Estimated by a model fitted to DFT

We ran ML-predicted r2SCAN+rVV10 on a TiAlN2(001) [rock salt (100)]/KYS2(10-14) junction (remark: this method failed a lab check: work of separation) and found that its work of separation is 0.9 J/m².
We ran ML-predicted r2SCAN+rVV10 on a Ti3SiC2(0001)/Ti3O(10-11) junction and found that its work of separation is 4.5 J/m².
When a HoTl(110)/Ba4Sb2O(101) junction is calculated with ML-predicted r2SCAN+rVV10 (remark: this method failed a lab check: work of separation), the work of separation is 1 J/m².
When a Zr5Te4(100)/Ru5Si3(010) junction is calculated with ML-predicted r2SCAN+rVV10, the work of separation is 2.1 J/m².
When R-3m RbNdSe2(10-14) on Pnnm FeAs2(010) is calculated with ML-predicted r2SCAN+rVV10, the work of separation is 0.4 J/m².
We ran ML-predicted r2SCAN+rVV10 on a ZrCl2(0001)/BaTiF6(01-12) junction and found that its work of separation is 0.2 J/m².
We ran ML-predicted r2SCAN+rVV10 on a MoSe2(0001)/RbErO2(0001) junction and found that its work of separation is 0.3 J/m².
When a ScB12(110)/Hf3AlN(010) junction is calculated with ML-predicted r2SCAN+rVV10, the work of separation is 5.2 J/m².